Estimates, from a fitted model

For each compound: ML-estimated band gap E_g [eV]; ML-estimated compression modulus [GPa]; ML-estimated average atomic volume [Å³ per atom]; ML-estimated Debye temperature [kelvin]
cubic Y₀.₈₇Gd₀.₁₃Fe₂H₄.₃ (space group Fd3̄m, cubic) is 1.5, 97, 8.89, 500
Cu5Mn3O8 is 1.2, 99, 10.76, 370
H₃MoFO₄ is 4.2, 24.4, 11.07, 310
orthorhombic LiHg₆Br₄O₂ (space group P2₁2₁2₁, orthorhombic) is 2.2, 28.8, 25.3, 120
Na₂Nb₂Al₆O₁₅ is 4.5, 107, 11.81, 580
AsCdLi is 0.60, 52, 20.2, 300
RbF₂ is 3.4, 22.1, 19.29, 180
Y₀.₁₃Ho₀.₈₇Ni₀.₉₂Sb is 0.18, 98, 20.9, 320
Te₃ZnHg₂ is 0.35, 43.8, 31.6, 160
La₂SrZnO₅ is 4.7, 117, 14.60, 390
Ba₂InBiO₅ is 2.8, 82, 17.60, 290
Ba₂Sr(AsO₄)₂ is 5.3, 75, 15.16, 350
Zn₃Fe₂Zr₂.₃Ti₀.₇O₁₂ is 2.3, 167, 11.28, 520
OsAs₄ is 0.29, 138, 18.15, 390
ScTlI₄ is 2.6, 13.6, 39.9, 110
WSe₁.₉S₀.₁ is 1.6, 52, 20.1, 230
GeNi₂S₄ is 1.1, 88, 16.72, 350
CsCl₀.₂F₀.₈ is 8.5, 22.1, 29.6, 160
Na₀.₀₁₂Mg₀.₀₆₈Al₁.₉₉Zn₀.₇₄Fe₀.₁₈O₄ is 4.6, 209, 9.61, 750
Y₀.₈Sc₀.₂N is 1.5, 182, 13.73, 630
SnP₀.₄Bi₁.₆O₄ is 2.7, 53, 16.24, 240
ErV₂BiS₈ is 1.0, 44.7, 22.0, 240
Zn₀.₉₅S₀.₈₅Ga₀.₁₅P₀.₀₅ is 2.6, 71, 19.70, 330
Rb4SnTe3 (space group I4/mcm) is 1.9, 12.8, 44.6, 120
Pt₀.₂₅Pd₀.₇₅Se₂ is 0.60, 51, 20.4, 210
HgH₁₀C₄S₁.₂₅Ge₀.₇₅ is 3.6, 9.5, 11.65, 190
Ba2Cr3SbTeO12 is 2.4, 104, 13.41, 390
Li₃AlP₁.₈Sb₀.₂ is 2.2, 47.9, 16.75, 520
LiMg0.9Zn0.1As is 1.6, 47.3, 19.65, 420
InAg0.95Cs0.05W2O8 is 3.1, 108, 12.89, 300
Cd3.75Fe0.25P2I3 is 2.0, 30.8, 29.4, 160
Zn₀.₉₆Cu₀.₀₄O is 3.2, 140, 11.92, 420